Approximate values from a learned model for known or invented materials:

Crystal  Symmetry  Case  Theory  Result
CsCr$_3$In$_2$SnS$_9$  P$\bar{1}$, #2  at 300 K  ML-r²SCAN  κ$_L$ (isotopically pure) 2.0 W m-1 K-1
CsCa(N3)3·H2O  P-1  at 300 K  ML-r²SCAN  κ$_L$ (isotopically pure) 1.0 W m-1 K-1
Zn$_3$Te$_2$Se  P3m1, #156  -  ML-r²SCAN  mean κ$_{lat}$ at 300 K with no phonon–isotope scattering (r2SCAN phonon BTE) 11 W m-1 K-1
UTbLi8Na8Se12  #139  temperature: 300  ML-r²SCAN  mean κ$_{lat}$ at 300 K with no phonon–isotope scattering (r2SCAN phonon BTE) 1.9 W m-1 K-1
Sb$_3$AsSe$_3$S$_3$  P2$_1$/c, #14  at 300 K  ML-r2SCAN+rVV10  κ$_L$ (isotopically pure) 0.9 W m-1 K-1
Rb$_4$CaBr$_6$  Imm2, #44  at 300 K  ML-r2SCAN+U+rVV10  κ$_L$ (isotopically pure) 0.4 W m-1 K-1
Ca2Hf3O8  C2/m  at 300 K  ML-r²SCAN  κ$_L$ (isotopically pure) 7 W m-1 K-1
SrCa2O3  P-3m1  -  ML-r²SCAN  mean κ$_{lat}$ at 300 K with no phonon–isotope scattering (r2SCAN phonon BTE) 9 W m-1 K-1
CoB$_2$O$_4$  C2/c, #15  at 300 K  ML-r2SCAN+U  κ$_L$ (isotopically pure) 15 W m-1 K-1
Na$_{26}$YNb$_7$O$_{32}$  P1, #1  at 300 K  ML-r²SCAN  κ$_L$ (isotopically pure) 2.0 W m-1 K-1
Cs$_4$Ir$_3$Sb  P$\bar{4}$3n, #218  temperature: 300  ML-r2SCAN+rVV10  mean κ$_{lat}$ at 300 K with no phonon–isotope scattering (r2SCAN phonon BTE) 0.5 W m-1 K-1
LiAgAu2Ti2O6  C2  at 300 K  ML-r²SCAN  κ$_L$ (isotopically pure) 5 W m-1 K-1
In$_3$TaTe$_4$  Pnma, #62  at 300 K  ML-r2SCAN+rVV10  κ$_L$ (isotopically pure) 0.4 W m-1 K-1
Fe$_2$MoO$_6$  Cc, #9  at 300 K  ML-r2SCAN+U  κ$_L$ (isotopically pure) 2.4 W m-1 K-1
Cd$_{12}$SiGeS$_{16}$  I4$_1$md, #109  -  ML-r²SCAN  mean κ$_{lat}$ at 300 K with no phonon–isotope scattering (r2SCAN phonon BTE) 1.3 W m-1 K-1
Li$_2$BeGeO$_4$  I$\bar{4}$, #82  temperature: 300  ML-r²SCAN  mean κ$_{lat}$ at 300 K with no phonon–isotope scattering (r2SCAN phonon BTE) 28 W m-1 K-1
CuInGe$_2$P$_4$  I$\bar{4}$, #82  temperature: 300  ML-r2SCAN+rVV10  mean κ$_{lat}$ at 300 K with no phonon–isotope scattering (r2SCAN phonon BTE) 31 W m-1 K-1
Pu(PO4)F  Pnma  at 300 K  ML-r²SCAN  κ$_L$ (isotopically pure) 3.0 W m-1 K-1
LiBe$_2$AlTe$_4$  R3, #146  temperature: 300  ML-r²SCAN  mean κ$_{lat}$ at 300 K with no phonon–isotope scattering (r2SCAN phonon BTE) 15 W m-1 K-1
Cs$_2$SeO$_3$  Cmm2, #35  temperature: 300  ML-r2SCAN+D4  mean κ$_{lat}$ at 300 K with no phonon–isotope scattering (r2SCAN phonon BTE) 0.7 W m-1 K-1
LiSbO2  P63/mmc  at 300 K  ML-r²SCAN  κ$_L$ (isotopically pure) 4 W m-1 K-1
CrNb$_2$O$_6$  P4$_2$/mnm, #136  at 300 K  ML-r2SCAN+U  κ$_L$ (isotopically pure) 10 W m-1 K-1
Ba6Sr3Pb3Cu6Sn6Mg2S32  R3  -  ML-r²SCAN  mean κ$_{lat}$ at 300 K with no phonon–isotope scattering (r2SCAN phonon BTE) 0.5 W m-1 K-1
BaHf$_{18}$SnO$_{39}$  P1, #1  at 300 K  ML-r²SCAN  κ$_L$ (isotopically pure) 5 W m-1 K-1
Sr$_2$SiS$_4$  Pnma, #62  at 300 K  ML-r2SCAN+rVV10  κ$_L$ (isotopically pure) 1.9 W m-1 K-1
La2CoTi3O10  I-4m2  at 300 K  ML-r2SCAN+U  κ$_L$ (isotopically pure) 4 W m-1 K-1
BaGeSe$_2$  P2$_1$/c, #14  temperature: 300  ML-r2SCAN+rVV10  mean κ$_{lat}$ at 300 K with no phonon–isotope scattering (r2SCAN phonon BTE) 1.0 W m-1 K-1
Ca$_2$OBr$_2$  Ibam, #72  at 300 K  ML-r2SCAN+rVV10  κ$_L$ (isotopically pure) 1.6 W m-1 K-1
CsTlSc$_2$S$_4$  P$\bar{6}$m2, #187  temperature: 300  ML-r²SCAN  mean κ$_{lat}$ at 300 K with no phonon–isotope scattering (r2SCAN phonon BTE) 2.0 W m-1 K-1
Sr$_2$InAlO$_5$  Pbcm, #57  at 300 K  ML-r²SCAN  κ$_L$ (isotopically pure) 3.1 W m-1 K-1
Be$_2$Sn$_2$AsP$_3$  C2, #5  at 300 K  ML-r²SCAN  κ$_L$ (isotopically pure) 31 W m-1 K-1
Ag$_3$VTe$_3$S  R3m, #160  at 300 K  ML-r²SCAN  κ$_L$ (isotopically pure) 1.3 W m-1 K-1